These calculated values have been blurred a little, so none is exact.

When the O$_{i}$–Hf$_{Al}$ center in alpha-Al$_2$O$_3$ (remark: the host may rearrange around Hf_Al–O_i(-2)) is treated with approximate HSE06, the transition level below conduction band (-1/-2) is about 0.42 eV.
If you need the transition level below conduction band (0/-2) for the O$_{i}$–Ge$_{Si}$ center in beta-Si$_3$N$_4$ (P6$_3$/m, #176) (remark: the host may rearrange around Ge_Si–O_i(-2)), approximate HSE06 gives about 2.84 eV.
Within the approximate HSE06 approximation, the transition level below conduction band (-2/-3) for a vacancy of W next to interstitial H in 2H-WSe2 (P63/mmc) (remark: at or just beyond a band edge in HSE06) takes the value -0.57 eV.
For the transition level below conduction band (+1/0) of B on Al's site next to Y on Al's site in wurtzite AlN (P63mc), approximate HSE06 yields about 4.65 eV.
Approximate HSE06 | the La$_{Al}$–La$_{Al}$ center in alpha-Al$_2$O$_3$ (R$\bar{3}$c, #167) | transition level below conduction band (+1/0) | 6.97 eV
What does approximate HSE06 give for the transition level below conduction band (+2/0) of the Sn$_{Ga}$–Ge$_{Ga}$ center in hexagonal GaN (remark: at or just beyond a band edge in HSE06)? -0.05 eV.
The transition level below conduction band (+1/-1) for the point defect H$_{i}$ in 4H-SiC, according to approximate HSE06, is about 1.28 eV.
We consider C on Ga's site next to C on N's site in wurtzite GaN (P63mc) (remark: the host may rearrange around C_Ga–C_N(+4); C_Ga–C_N(+4) may not be converged; the host may rearrange around C_Ga–C_N(+3)), for which the approximate HSE06 transition level below conduction band (+4/+3) is about 2.74 eV.
The approximate HSE06 prediction for the transition level below conduction band (-1/-2) of the F$_{i}$–v$_{Si}$ center in 4H-SiC (remark: v_Si–F_i can rearrange into a lower defect) is about 0.5 eV.
Estimated transition level below conduction band (-1/-2) for the S$_{O}$–Mg$_{Si}$ center in α-quartz SiO$_2$ (approximate HSE06): 3.28 eV.
